{"compound": "PtSi/ZnTe(001) metal-semiconductor junction", "method": "ML-r²SCAN with HSE06 band edges", "remark": "this method failed a lab check", "electron barrier [eV]": 1.26}
{"compound": "film of cubic ZnS(110) on tetragonal ZrAl3(001)", "method": "ML-r²SCAN+rVV10", "remark": "this method failed a lab check", "work of separation [J/m²]": 1.39}
{"compound": "fcc Pt(100) contact to rhombohedral SrCN2(01-12)", "method": "ML-r²SCAN+rVV10 with HSE06 band edges", "remark": "this method failed a lab check", "electron barrier [eV]": 2.52}
{"compound": "intermetallic Y4Rh5In(010) slab", "space_group": "Cm", "method": "ML-DFT (r2SCAN)", "work function [eV]": 3.61}
{"compound": "Al8Fe5WO20 (aluminum iron tungsten oxide)", "space_group": "R3m", "method": "ML-r²SCAN+U", "estimated band gap [eV]": 1.84}
{"compound": "Sr5GeP2(121) slab", "space_group": "P21/c", "method": "an ML model of the study of adsorption in HSE06+D4 (starting from r²SCAN's structures)", "adsorption energy of O by HSE06+D4 [eV]": -1.65}
{"compound": "Ba4Sr4Ta4Se9O9", "space_group": "P21/m", "method": "ML-DFT (r2SCAN)", "electronic permittivity by r2SCAN": 4.87}
{"compound": "Sr2Lu2Zr2PdO10", "space_group": "Fd-3m", "method": "ML-DFT (r2SCAN)", "electronic permittivity": 4.63}
{"compound": "amorphous Si63Ti37 oxide", "method": "ML-hybrid DFT (HSE06)", "remark": "a learned potential made the glass", "estimated gap with tail states [eV]": 4.68}
{"compound": "amorphous Co–Si–C–N (29 at.% Co, 24 at.% Si, 29 at.% C and 18 at.% N, mass density 2.934 g cm⁻³)", "method": "ML-r²SCAN+rVV10", "remark": "a learned potential made the glass", "formation energy [eV/atom]": -0.01}
{"compound": "4H-SiC channel with an a-Ti0.6Sr0.4O1.6 dielectric", "method": "ML-r²SCAN with hybrid band edges", "remark": "a learned potential made the glass; this method failed a lab check", "electron barrier [eV]": -0.09}
{"compound": "Pd2S5 (palladium sulfide)", "space_group": "I4/m", "system": "temperature: 300", "method": "ML-DFT (r2SCAN)", "mean lattice thermal conductivity with one isotope of each element at 300 K by the Boltzmann equation in r2SCAN [W/(m K)]": 7.3}
{"compound": "ordered K0.5Li0.5PO3", "space_group": "P1", "method": "ML-TASK", "estimated band gap [eV]": 7.71}
{"compound": "Fe–Si–B glass (75 at.% Fe, 12 at.% Si and 13 at.% B)", "method": "ML-DFT (r2SCAN)", "remark": "a learned potential made the glass", "formation energy [eV/atom]": -0.03}
{"compound": "C13H9BrOS", "space_group": "P21", "method": "ML-hybrid DFT (HSE06)", "electronic permittivity": 3.19}
{"compound": "InAs0.625P0.375/In0.125Ga0.875As0.125Sb0.875 grown on InP(001)", "method": "ML-HSE06 with spin–orbit coupling", "remark": "this method failed a lab check", "hole barrier from the first layer into the second [eV]": -0.85}